Output of a DFT surrogate for known or invented materials (not calculations).

* SiO2/HfO2 (amorphous, oxide dipole layer with Ti/Ba = 75/25): ML-DFT (r2SCAN) (remark: a learned potential made the glass; this method failed a lab check; the HfO2 is largely crystalline) ΔVth -0.495 V
* SiO2/HfO2 (amorphous, oxide dipole layer with Nb/Pr = 75/25): ML-DFT (r2SCAN) (remark: a learned potential made the glass; this method failed a lab check; the HfO2 is largely crystalline) ΔVth -0.256 V
* amorphous SiO2/HfO2 with an oxide layer of B, at 3.6×10¹⁴ cations/cm²: ML-DFT (r2SCAN) (remark: a learned potential made the glass; this method failed a lab check; the HfO2 is largely crystalline) ΔVth -0.140 V
* amorphous SiO2/HfO2 gate stack with 10.9×10¹⁴ cations/cm² in its MoO_x dipole layer: ML-DFT (r2SCAN) (remark: a learned potential made the glass; this method failed a lab check; the HfO2 is largely crystalline) ΔVth -0.245 V
* SiO2/HfO2 (amorphous, oxide dipole layer with Ce/Dy = 75/25): ML-DFT (r2SCAN) (remark: a learned potential made the glass; this method failed a lab check; the HfO2 is largely crystalline) ΔVth -0.458 V
* SiO2/HfO2 (amorphous, oxide dipole layer with Mo/P = 75/25): ML-DFT (r2SCAN) (remark: a learned potential made the glass; this method failed a lab check; the HfO2 is largely crystalline) ΔVth -0.292 V
* amorphous SiO2/HfO2 with an oxide layer of Sn, at 3.6×10¹⁴ cations/cm²: ML-DFT (r2SCAN) (remark: a learned potential made the glass; this method failed a lab check; the HfO2 is largely crystalline) ΔVth -0.016 V
* amorphous SiO2/HfO2 with an oxide layer of 50% Gd and 50% Ti: ML-DFT (r2SCAN) (remark: a learned potential made the glass; this method failed a lab check; the HfO2 is largely crystalline) ΔVth -0.221 V